Formula & Symmetry & Functional & Elastic constant (C33) [GPa] \\
\hline
WZrS$_{4}$ & P$\bar{6}$m2 & ML-r2SCAN+rVV10 and r2SCAN & 26 \\
Pd5Ga2As & Amm2 & ML-r2SCAN & 188 \\